Estimates for ideal, clean interfaces

ML-predicted r2SCAN+rVV10 run on Pm-3m ScPd3(100) on P21/c SrNb2O6(011) (remark: this method failed a lab check: work of separation) finished: interfacial work of separation = 1.02 J/m2